Sr2Pt4Cd3Sb [P-4m2]
functional: ML-r²SCAN
plasma energy: 3.79 eV

a-Ge$_6$Si$_9$Se$_{85}$
functional: ML-r²SCAN+D3
remark: a learned potential made the glass
per-atom formation energy: -0.09 eV atom⁻¹

amorphous Si61B19La13Y7 oxide
functional: ML-r²SCAN+rVV10
remark: a learned potential made the glass
E: 60 GPa

amorphous Hf91P9 oxynitride with 41% N
functional: ML-r²SCAN with HSE06's shift
remark: a learned potential made the glass; this method failed a lab check
estimated Tauc gap energy E$_T$: 3.50 eV

a-Si$_{0.66}$Y$_{0.28}$Mg$_{0.06}$O$_{0.23}$N$_{1.047}$
functional: ML-r²SCAN+rVV10
remark: a learned potential made the glass
gravimetric density: 3.74 g/cc

a-(WO$_3$)$_{0.55}$(GeO$_2$)$_{0.45}$
functional: ML-r²SCAN+rVV10
remark: a learned potential made the glass
E: 38.3 GPa

Ni(111) on Ta2C(0001) (anti-CdI2 structure)
functional: ML-r²SCAN+rVV10
remark: this method failed a lab check
work of separation W$_{sep}$: 5.60 J m-2

In$_x$Ga$_{1-x}$As (x = 0.5)/In$_{0.375}$Al$_{0.25}$Ga$_{0.375}$P$_{0.75}$Sb$_{0.25}$ interface on a (001) InP substrate
functional: ML-HSE06 + spin-orbit coupling
remark: this method failed a lab check
barrier height for holes going from In$_{0.5}$Ga$_{0.5}$As to In$_{0.375}$Al$_{0.25}$Ga$_{0.375}$P$_{0.75}$Sb$_{0.25}$: 0.01 eV